Estimates, from a fitted model

For each compound: ML-estimated formation enthalpy [eV/atom]; ML-estimated Young's modulus [GPa]; ML-estimated Debye temperature [kelvins]
Mn₃Se: -0.31 102 304
SrAg₂O₂: -1.33 70 238
LaCl₂ (I4/mmm, #139): -2.46 41.1 219
Ag₇Si (Fm-3m, #225): 0.03 86 223
ZrI₄ (P2/c, #13): -1.01 16.8 110
Mn₄Al₅Co: -0.34 196 543
NaClO2F2: -1.02 23.4 257
PO2: -2.17 43.7 350
LuFO: -4.18 195 380
NiRh₂: 0.02 303 462
PrP₂: -1.21 108 342
La3Ge11: -0.48 94 283
SiH4: 0.03 7.5 221
DyInO3: -2.92 172 406
Al5Ru2: -0.60 220 504
LiCeF₄: -4.02 90 382